Neural-network predictions for real and hypothetical materials.

ML-r2SCAN with HSE06 band edges run on Nb₃Ga₂/H-terminated diamond(001) metal-semiconductor junction (remark: this method failed a lab check) finished: electron barrier = 4.9 eV
ML-r²SCAN run on amorphous Ga60Y31Ti9 oxynitride with 27% N (remark: a learned potential made the glass) finished: formation energy = -2.3 eV/atom